Compound & Space group & Theory & Result \\
\hline
HfZrTiIn & P$\bar{1}$ & ML-r2SCAN & plasma energy ħω_p 2.08 eV \\
Sc4TiRu5 & R-3 & ML-r2SCAN & plasma energy ħω_p 6.04 eV \\
CaZr4Ni5 & P4/mmm & ML-r2SCAN & plasma energy ħω_p 4.04 eV \\
ordered CuBiTe$_{0.75}$Se$_{0.25}$ & P31m & ML-r2SCAN+rVV10 & plasma energy ħω_p 1.48 eV \\
La$_{4}$BiSb$_{2}$As & P6$_{3}$mc & ML-r2SCAN+rVV10 & plasma energy ħω_p 0.78 eV \\
HfNPd$_{6}$ & P4/mmm & ML-r2SCAN & plasma energy ħω_p 3.30 eV \\
RhInCd3 & P1 & ML-r2SCAN & plasma energy ħω_p 3.78 eV \\
ordered Ba$_{0.5}$Ca$_{0.5}$Si & Pmc2$_{1}$ & ML-r2SCAN & plasma energy ħω_p 1.72 eV \\
Cd$_{8}$Ge$_{12}$Ir$_{20}$Pd$_{6}$Pt$_{9}$ & I$\bar{4}$m2 & ML-r2SCAN & plasma energy ħω_p 2.83 eV \\
Ni$_{5}$InAl$_{2}$ & I4/mmm & ML-r2SCAN & plasma energy ħω_p 4.83 eV \\
SrV$_{3}$Zn$_{3}$Ni$_{4}$Sn$_{3}$ & Cm & ML-r2SCAN & plasma energy ħω_p 1.61 eV \\
Y$_{3}$Co$_{4}$B$_{4}$C$_{3}$ & I4/mmm & ML-r2SCAN & plasma energy ħω_p 2.48 eV \\
Hf$_{3}$Bi & Pmmn & ML-r2SCAN & plasma energy ħω_p 3.21 eV \\
Sr2ZnPtO6 & P-1 & ML-r2SCAN+U & plasma energy ħω_p 1.30 eV \\
Sr$_{2}$CaCu$_{9}$ & R$\bar{3}$m & ML-r2SCAN & plasma energy ħω_p 4.16 eV \\
Cu$_{4}$Si$_{3}$ & P2$_{1}$/m & ML-r2SCAN & plasma energy ħω_p 5.48 eV \\
Ba$_{3}$In$_{9}$Sn$_{2}$ & Immm & ML-r2SCAN & plasma energy ħω_p 3.62 eV \\
Nb$_{3}$Os$_{2}$Ru$_{2}$Rh & I4/mmm & ML-r2SCAN & plasma energy ħω_p 4.74 eV \\
Ca$_{10}$Cu$_{7}$Si$_{3}$Pd$_{4}$ & P4mm & ML-r2SCAN & plasma energy ħω_p 2.85 eV \\
Ca$_{5}$In$_{2}$Sb & I4/mcm & ML-r2SCAN & plasma energy ħω_p 2.01 eV \\
Ru2CuSn & Pbcm & ML-r2SCAN & plasma energy ħω_p 4.05 eV \\
Ti$_{3}$V & Fm$\bar{3}$m & ML-r2SCAN & plasma energy ħω_p 4.28 eV \\
Mg$_{46}$Cr$_{3}$In$_{3}$ & Pmm2 & ML-r2SCAN, from the Fermi surface & mean free-carrier plasma frequency ω$_{pl}$ 3.71 eV \\
GaMnRu4 & Amm2 & ML-r2SCAN & plasma energy ħω_p 3.09 eV \\
ordered Ga$_{0.25}$Al$_{0.75}$ & I4/mmm & ML-r2SCAN & plasma energy ħω_p 9.91 eV \\
La$_{6}$YAs$_{2}$S$_{3}$ & C2/m & ML-r2SCAN+rVV10 & plasma energy ħω_p 2.65 eV \\
Sr$_{3}$YZn$_{20}$Rh$_{24}$ & I$\bar{4}$ & ML-r2SCAN & plasma energy ħω_p 2.93 eV \\
Sr3FeAg3As3Pt4 & P4/nmm & ML-r2SCAN & plasma energy ħω_p 2.92 eV \\
Y$_{4}$ReRuPt$_{4}$Rh$_{3}$ & C222 & ML-r2SCAN & plasma energy ħω_p 3.27 eV \\
RhCu2 & C2/m & ML-r2SCAN & plasma energy ħω_p 4.38 eV \\
Fe$_{4}$C & P6$_{1}$22 & ML-r2SCAN & plasma energy ħω_p 3.06 eV \\
SnTaTe2 & P-6m2 & ML-r2SCAN+rVV10 & plasma energy ħω_p 3.80 eV \\